Surrogate-model predictions

Calculations on W(i) carrying total charge 0 in Y2O3 (Ia-3) (bixbyite) with ML-r2SCAN yield a kinetic barrier to long-range diffusion of 1.85 eV. With ML-estimated HSE06, we obtain for the first-neighbour pair formed by one B atom in place of a host Ge atom and Ba substituting for Ge in germanium (remark: shallow levels aren't counted) a transition level above valence band (0/-1) of 0.32 eV. With ML-predicted HSE06, we obtain for a complex of Be on the C sublattice and Be at a site normally held by C at nearest-neighbour separation in diamond (C) (remark: shallow levels aren't counted) a ε(+1/0) referenced to the valence band edge of 0.2 eV. With surrogate DFT-HSE06, we obtain for an O-on-N antisite defect adjacent to vanadium in an interstitial position in Si₂N₂O (#36) (remark: shallow levels aren't counted) a transition level above valence band (-1/-2) of 5.68 eV. With estimated HSE06, we obtain for the N interstitial next to Nb on the La sublattice in rhombohedral LaAlO3 (R-3c) a complex binding energy, Nb_La(+2) + N_i(+3) → Nb_La–N_i(+5) of 0.21 eV. Calculations on a nearest-neighbor pair of a Ga interstitial and substitutional Te on the N sublattice in wurtzite GaN with ML-estimated HSE06 yield a binding energy of the +4 complex of -1.07 eV. Calculations on barium at a gallium site next to fluorine at an oxygen site in crystalline InGaZnO4, with Ga and Zn ordered in rows with surrogate HSE06 yield a neutral binding energy of 2.84 eV. With estimated HSE06, we obtain for the first-neighbour pair formed by substitutional Se on the N site and In on the Al sublattice in wurtzite AlN (P63mc) an energy gain upon In_Al(0) + Se_N(+3) → In_Al–Se_N(+3) of 0.23 eV. With estimated HSE06, we obtain for the interstitial F atom, q = +1 in bixbyite Sc2O3 a hopping barrier for long-range diffusion of 2.74 eV. Calculations on the nearest-neighbour pair of Hf at an interstitial site and Al occupying one Hf site in polar orthorhombic HfO2 with ML-estimated HSE06 (remark: shallow levels aren't counted) yield a +2/+1 thermodynamic level below the CBM of 1.98 eV. With ML-estimated HSE06, we obtain for C on O's site next to Na on Ga's site in β-Ga2O3 a neutral-state association energy of 4.16 eV. With surrogate HSE06, we obtain for the nearest-neighbour configuration of substitutional Be on the Si site and substitutional Re on the Si site in α-quartz SiO2 (remark: shallow levels aren't counted) a ε(0/-1) above the valence band maximum of 3.36 eV. With ML-estimated HSE06, we obtain for Ge at an Al site paired with P substituting for O in θ-Al2O3 a binding energy (positive if they attract) (Fermi level at mid-gap) of 1.69 eV. With ML-predicted HSE06, we obtain for La on the Ga site beside Ca replacing a Ga atom in 3C-GaP a neutral binding energy of 0.11 eV. With ML-estimated HSE06, we obtain for Mg on In's site next to interstitial N in bixbyite In2O3 (remark: shallow levels aren't counted) a ε(+1/0) − E_V of 1.9 eV. With ML-predicted HSE06, we obtain for the Cd_Zr-C_i pair in monoclinic ZrO2 a binding energy of the complex formed via Cd_Zr(-2) + C_i(-2) → Cd_Zr–C_i(-4) of -0.42 eV.